ML estimates for known or invented materials (not first-principles results)

Ga1 P1 S1 Se3 (P1, #1); ML-r2SCAN+rVV10; me*: 0.71 m₀
(11-20) Na1 P1 S1 Sn1 Zn1 surface (R3m, #160), from the bulk band edges; ML-HSE; IP: 4.45 eV